{"compound": "Ba(110) deposited on LiYF4(101)", "method": "ML-r2SCAN+rVV10", "remark": "this method failed a lab check", "interfacial work of separation [J/m2]": 0.53}
{"compound": "SrZrO3–Ba0.5Pb0.5Hf0.25Ge0.75O3 heterointerface on SrTiO3(001)", "method": "an ML model of a dielectric-dependent hybrid+SOC", "remark": "this method failed a lab check", "barrier height for electrons going from the first layer to the second layer [eV]": -1.66}
{"compound": "Ba2Ca2La2Zn8In3", "space_group": "P3m1", "method": "ML-r2SCAN meta-GGA", "estimated VBM–CBM gap [eV]": 0.00}
{"compound": "Sr3La(CN2)2F5", "space_group": "Cm", "method": "ML-r2SCAN meta-GGA", "εs": 10.4}
{"compound": "(H3O)NO3·2H2O", "space_group": "P2_12_12_1", "method": "ML-r2SCAN and PBEsol+U", "high-frequency relative permittivity": 2.34}
{"compound": "Sc2MgSe3", "space_group": "Immm", "system": "(110) face", "method": "ML-RPBE", "E_ads of OH (RPBE) [eV]": -1.48}
{"compound": "β-AlGaO3/β-AlIn0.25Ga0.75O3 on β-Al0.25Ga1.75O3(−201)", "method": "an ML model of a dielectric-dependent hybrid+SOC", "remark": "this method failed a lab check", "barrier height for holes going from the first layer to the second layer [eV]": -0.16}
{"compound": "Sr3Ba on top of HfSiO4", "method": "ML-r2SCAN meta-GGA", "remark": "a learned potential made the glass; this method failed a lab check", "WF_eff [eV]": 3.63}
{"compound": "IrAg6AlSrBa", "space_group": "P6_3/mmc", "method": "ML-r2SCAN meta-GGA", "formation enthalpy [eV atom⁻¹]": -0.19}
{"compound": "Pt2Te3", "space_group": "R-3m", "system": "(0001) face", "method": "ML-r2SCAN meta-GGA", "r²SCAN adsorption energy of Cl [eV]": 0.45}
{"compound": "glassy GeO2-Y2O3 (27.4 mol% Y2O3, balance GeO2)", "method": "ML-r2SCAN+rVV10", "remark": "a learned potential made the glass", "formation energy per atom [eV atom⁻¹]": -2.63}
{"compound": "Nb4Co3Ni", "space_group": "P4/mmm", "method": "ML-r2SCAN+rVV10", "bulk modulus [GPa]": 201}